Source of all values: a machine-learned model estimating the named method's output, not calculations or measurements. Some random noise has been added.

At the ML-r²SCAN level, the minimum segregation energy (interface minus semiconductor interior, at the most favourable site) for the Ta2Co/Si(001) heterointerface hosting a single Hf interstitial (remark: an idealized interface) is -2.9 eV.
Note that the ML-r²SCAN+rVV10 relaxed work of adhesion for Mo(110) on Ti-terminated tetragonal perovskite-type PbTiO3(100) with C at an areal density of 4.6 nm^-2 between them (remark: this method failed a lab check: a work of adhesion's change between two substrates) is 1.2 J/m².
Based on ML-HSE, the binding energy (neutral pair from neutral constituents, energy cost of separating the pair) for the complex formed by interstitial Pt and an O vacancy defect in anatase TiO$_2$ (I4$_1$/amd) is estimated at 2.1 eV.
The table lists the ML-HSE binding energy (positive if they attract) (between neutral defects) for a complex of Co in an interstitial position and Pt in an interstitial position in tetragonal TiSrO3 as 0.68 eV.
Question: For the K(110)/wurtzite-type GaN(10-10) junction incorporating B impurities at 1.3e15 cm⁻² (remark: not checked against measurements), what is the interfacial work of separation (both surfaces relaxed, impurity retained by the one that binds it more strongly) in ML-r²SCAN? Answer: 1.1 J/m².
Based on ML-HSE, the binding energy of the complex (positive if bound) for neutral defects for the Ta_i–V_As complex in CuAu-I ordered InGaAs2 (atomically ordered alloy) is estimated at 2.0 eV.
The entry for an interface holding a sheet density of 1.2e15 N atoms per cm² between Cu(111) and MoSi-terminated A15-type Mo3Si(001) (remark: not checked against measurements) records the ML-r²SCAN film-substrate work of separation (including relaxation, with the impurity remaining on the surface where it is more stable) as 1.62 J/m².
Turning to a Zr_Ge-Mn_Ge pair in zinc-blende Si₀.₅Ge₀.₅ (F4̄3m, an ordered alloy), the ML-HSE binding energy (positive if they attract) (between neutral defects) amounts to 1.0 eV.
The value we adopt for the ML-r²SCAN segregation energy (energy change on moving the dopant from inside the semiconductor to its most stable interface site) of an interstitial Na atom located at the Si(111)/Lu boundary (remark: an idealized interface) is -0.5 eV.
For the vacancy-centred SnAl2V cluster in diamond cubic Si (Fd-3m), we find the ML-HSE vacancy-dopant cluster binding energy (amount by which the neutral cluster lies below all its isolated neutral parts) to be about 3.66 eV.
Modelling the (H_i–Hf_i) defect complex in zinc-blende SiGe (an ordered alloy) with ML-HSE, one finds that the binding energy (positive = bound) for neutral defects is 1.7 eV.
